Machine-learning estimates, not calculations

Q: What does ML-predicted r2SCAN give for As in interstitial configuration in charge state +3 in 3C-SiC?
A: The migration barrier is 3.52 eV.

Q: What does estimated HSE06 give for C on O's site next to W on Zr's site in monoclinic ZrO2 (remark: shallow levels aren't counted)?
A: The transition level above valence band (0/-1) is 4 eV.

Q: What does surrogate HSE06 give for a complex of interstitial F and an extra, interstitial N atom in monoclinic HfO2 (P21/c)?
A: The stabilization energy of the pair in F_i(-1) + N_i(+2) → F_i–N_i(+1) is 1.26 eV.

Task: estimate the estimated HSE06 result for the Pd_Si-N_i complex in diamond cubic Si (Fd-3m) (remark: shallow levels aren't counted).
Answer: charge transition level (+1/0) below the conduction band minimum 0.76 eV